Estimated by a model fitted to DFT

We ran ML-predicted HSE06 on Lu on Si's site next to interstitial O in 4H-SiC [P63mc] (remark: shallow levels aren't counted) and found that its (3-/-) CTL above the VBM is 2.93 eV. We ran estimated HSE06 on a pair made of a Mg-on-Hf substitution and the vanadium interstitial in monoclinic HfO2 [P21/c, #14] (remark: shallow levels aren't counted) and found that its (2-/-) CTL above the VBM is 4.69 eV.